Estimates, from a fitted model

# ML-estimated energy gap [eV]; ML-estimated atomic volume Ω [Å³]; ML-estimated thermal conductivity [W/m·K]; ML-estimated shear modulus [GPa]
In$_{0.05}$Ga$_{0.95}$P: 2.2, 21, 34.7, 52
Cu$_2$Sn(AsS$_3$)$_2$: 1.4, 21, 1.07, 20.1
Sr$_2$TeS$_5$: 2.1, 24, 1.15, 22.2
Ca$_{10}$Si$_{16}$(B$_2$O$_{17}$)$_3$: 7.8, 11.4, 2.61, 60
Na$_2$Se$_7$N$_2$: 2.2, 24, 1.21, 8.3
Rb2Ti0.5Cu2Si0.5O4: 2.6, 17.0, 0.93, 21.8
Cu$_{0.48}$Sr$_{1.44}$O$_{0.78}$P$_{0.3}$: 1.5, 23, 1.49, 31.5
Ca1.5Sr0.5PdO4: 1.6, 12.7, 3.00, 62
LiTl$_3$TaS$_4$: 2.1, 25, 0.60, 9.3
Cd$_{0.9672}$As$_{0.0004}$Bi$_{0.0412}$Se$_{0.9912}$: 1.7, 28, 3.48, 14.8
Sr0.9Na0.1O: 5.7, 16.7, 3.68, 54
Sn$_{0.3}$Ge$_{0.7}$Se: 1.0, 24, 0.82, 16.7
SbTeBr: 1.4, 32, 1.04, 11.4
Nb$_2$Ni$_3$O$_8$: 2.7, 10.7, 3.34, 70
Ba2GdGaS5: 3.2, 26, 1.02, 26.5
In$_{0.21}$Sn$_{0.79}$S: 1.3, 24, 0.86, 20.0
Ba$_2$CdO$_3$: 3.2, 18.2, 1.47, 36.4
Mg$_{0.98}$K$_{0.02}$I$_2$: 5.0, 35, 1.36, 10.0
SnS$_{0.98}$Se$_{0.02}$: 1.1, 24, 1.30, 21.4
MnZnSO$_6$: 2.5, 11.4, 2.82, 40.4
Ca$_3$In$_2$F$_{12}$: 7.8, 13.2, 2.47, 31.7
BaAl$_2$As$_2$: 1.0, 26, 3.15, 32.4
Ca$_2$MnTl$_4$PbSe$_7$: 1.2, 27, 0.50, 17.7
NaCoO3N3: 2.7, 13.6, 2.32, 12.9